Estimated by a model fitted to DFT

At the ML-predicted HSE06 level, P on Hf's site next to Sr on Hf's site in o-HfO2 (Pca21) (remark: shallow levels aren't counted) shows a +1/-1 level relative to the VBM of 1.3 eV.